# Neural-network predictions for materials that may not exist (not first-principles results)

According to ML-r²SCAN+rVV10, amorphous Zn33Hf29Ta20In18 oxide (remark: a learned potential made the glass) has a mass density of 7.75 g/cm^3.